Surrogate-model predictions

## I41/amd YSi2(103) on P63/mmc Zr(10-11)
ML-estimated r²SCAN+rVV10 results
work of separation: 3.14 J/m²

## I4/mmm Pt2Si(112) on Pm-3m RbGeI3(110)
ML-estimated r²SCAN+rVV10 results
remark: this method failed a lab check: work of separation
work of separation: 0.82 J/m²

## pyrite-type PdAs₂(100) on top of cubic TiN(100)
ML-estimated r²SCAN+rVV10 results
work of separation: 1.6 J/m²

## cubic LaPt₂(111) on top of monoclinic TaSe₃(001)
ML-estimated r²SCAN+rVV10 results
work of separation: 2.01 J/m²

## cubic AuZn(111) on top of NaTl-type LiGa(111)
ML-estimated r²SCAN+rVV10 results
work of separation: 2.31 J/m²

## Ir(001) on Ti-ended CaTiO3(010) (orthorhombic perovskite structure)
ML-estimated r²SCAN+rVV10 results
remark: this method failed a lab check: a work of adhesion's change between two substrates
work of separation: 2.13 J/m²

## orthorhombic perovskite-type CaTiO₃(100)/Sc(0001) interface
ML-estimated r²SCAN+rVV10 results
remark: this method failed a lab check: a work of adhesion's change between two substrates
work of separation: 2.67 J/m²

## tetragonal ZrSiS(001) on top of cubic LaSe(100)
ML-estimated r²SCAN+rVV10 results
work of separation: 1.13 J/m²

## tetragonal MoSi₂(001) on top of tetragonal ZnF₂(100)
ML-estimated r²SCAN+rVV10 results
remark: this method failed a lab check: work of separation
work of separation: 1.65 J/m²

## B20 PdGa(110) on top of monoclinic TiS₃(001)
ML-estimated r²SCAN+rVV10 results
remark: this method failed a lab check: work of separation
work of separation: 1.01 J/m²

## δ-Ni₂Si(101) on top of cubic MgAu(100)
ML-estimated r²SCAN+rVV10 results
work of separation: 2.7 J/m²

## L12 CuAu₃(110) on top of hexagonal Nb₃Se₄(101̄0)
ML-estimated r²SCAN+rVV10 results
work of separation: 1.53 J/m²

## α-NdB₃O₆(101̄) on top of perovskite PrScO₃(101)
ML-estimated r²SCAN+rVV10 results
work of separation: 1.61 J/m²

## cubic YMg(110) on top of cubic SrO(100)
ML-estimated r²SCAN+rVV10 results
remark: this method failed a lab check: work of separation
work of separation: 1.01 J/m²

## rhombohedral LaAlO₃(0001) on top of orthorhombic YAlO₃(110)
ML-estimated r²SCAN+rVV10 results
work of separation: 4.3 J/m²

## fcc Au(100) on top of marcasite-type CuSe₂(101)
ML-estimated r²SCAN+rVV10 results
work of separation: 1.27 J/m²

## cubic RuAl(110) on top of cubic AlAs(100)
ML-estimated r²SCAN+rVV10 results
remark: this method failed a lab check: work of separation
work of separation: 2.57 J/m²

## Sc-terminated aluminium diboride-type ScB₂(0001)/Os(0001) interface
ML-estimated r²SCAN+rVV10 results
remark: this method has passed no lab check, and failed one on pairs that react
work of separation: 4.68 J/m²

## cubic V₃Sn(110) on top of tetragonal W₅Si₃(110)
ML-estimated r²SCAN+rVV10 results
work of separation: 5.65 J/m²

## tetragonal NbP(001) on top of monoclinic B₄C(010)
ML-estimated r²SCAN+rVV10 results
remark: this method failed a lab check: work of separation
work of separation: 4.48 J/m²

## orthorhombic Hf₃AlN(001) on top of orthorhombic NbB(010)
ML-estimated r²SCAN+rVV10 results
work of separation: 4.37 J/m²

## hexagonal WN(0001) on top of cubic FeNi₃(111)
ML-estimated r²SCAN+rVV10 results
work of separation: 5.43 J/m²

## TaN(101̄1) [P6̄m2] on top of cubic GaSb(111)A
ML-estimated r²SCAN+rVV10 results
remark: this method failed a lab check: work of separation
work of separation: 2.57 J/m²

## Im-3m K(110) on P63/mmc InGaO3(0001)
ML-estimated r²SCAN+rVV10 results
remark: this method failed a lab check: work of separation
work of separation: 1.65 J/m²